Estimates for ideal, clean interfaces

We ran ML-estimated r²SCAN+rVV10 on the Mo3B2(100)/BaAg2(112) interface and found that its interface separation energy is 2.08 J m-2.
We ran ML-estimated r²SCAN+rVV10 on Pm-3m RuAl(110) on C2/m As2Te3(100) (remark: this method failed a lab check: work of separation) and found that its interface separation energy is 1.04 J m-2.
We ran ML-estimated r²SCAN+rVV10 on the platinum(111)/ScPt3(110) interface and found that its interface separation energy is 3.98 J m-2.
When P63/mmc NiSb(10-11) on P21/c TaON(111) is calculated with ML-estimated r²SCAN+rVV10 (remark: this method failed a lab check: work of separation), the interface separation energy is 1.38 J m-2.